At the ML-r2SCAN level, the (10-14) surface of Ba2MnTiO6 (space group R-3m) shows a γ_surf of 1.0 J/m2. At the ML-r2SCAN+U level, triclinic PbV2(P2O7)2(0 1 1) (space group P-1, triclinic) shows a γ_surf of 0.7 J/m2.